formula; space group; method; result
VAsSO5; P-1; ML-HSE; optical dielectric constant 3.5
Ba4Ca3F14; P63/mmc; ML-HSE; optical dielectric constant 2.3
SrSbF5; C2/c; ML-r2SCAN+rVV10 and HSE06; optical dielectric constant 2.4
Sr35ZnO36; P3m1; ML-r2SCAN0; optical dielectric constant 3.1
Ag2HgHfTeSe3; Cm; ML-r2SCAN and r2SCAN+rVV10; optical dielectric constant 8
Ga5P3Te2O; Pmm2; ML-HSE; optical dielectric constant 8
Ba9Li2Si2O17; P21/c; ML-r²SCAN; high-frequency dielectric constant ε∞ (r2SCAN) 3.5
ErAuO2; P21/m; ML-r²SCAN; high-frequency dielectric constant ε∞ (r2SCAN) 5.7
CuCd2O3; P21/c; ML-r2SCAN+U and HSE06; optical dielectric constant 5.3
LaBTeO6; P-31c; ML-r²SCAN; optical dielectric constant 3.5
Sr5Ca2Ge2O12; C2/c; ML-HSE; optical dielectric constant 3.2
GaNb3N6; R3; ML-HSE; optical dielectric constant 10
Cd4Te3S; R3m; ML-r2SCAN and r2SCAN+rVV10; optical dielectric constant 7.1
CaLaAlSe4; P21/m; ML-HSE; optical dielectric constant 6.0
Ba4CaO5; I4/m; ML-HSE; optical dielectric constant 3.7
Ti4Pd11SO32; Fmmm; ML-r²SCAN; high-frequency dielectric constant ε∞ (r2SCAN) 13
Y2S3 (yttrium sulfide); Pbcn; ML-HSE; optical dielectric constant 5.8
BaNa2SnS4; I222; ML-r²SCAN; optical dielectric constant 4.3
Al8GaSb7As2; P21/c; ML-HSE; optical dielectric constant 10
TmTaO3; P21/c; ML-r2SCAN+U and HSE06; optical dielectric constant 6.2
LiSrYBaS4; P2/m; ML-r²SCAN; high-frequency dielectric constant ε∞ (r2SCAN) 4.8
BaPtO3 (barium platinate); P63cm; ML-r2SCAN+U and HSE06; optical dielectric constant 4.5
YTi3Mn2SbO14; P-1; ML-HSE; optical dielectric constant 5.3
MnGaTaO6; C2; ML-HSE; optical dielectric constant 5.6
MgHgS2; I-42d; ML-r2SCAN and r2SCAN+rVV10; optical dielectric constant 5.5
B5C3N; P63/mmc; ML-r²SCAN; optical dielectric constant 6.3
TlAl3As4; Pmn21; ML-r2SCAN and r2SCAN+rVV10; optical dielectric constant 10
Mn2Fe(CO)6; P-31m; ML-HSE; optical dielectric constant 3.0
U3O8(OH)2; P-1; ML-r²SCAN; high-frequency dielectric constant ε∞ (r2SCAN) 4.0
NaBa4Y2B8O18ICl2; P42nm; ML-r²SCAN; optical dielectric constant 3.0
RuB12H12; C2/c; ML-HSE; optical dielectric constant 3.5
BaSrPtO3; C2/m; ML-HSE; optical dielectric constant 4.8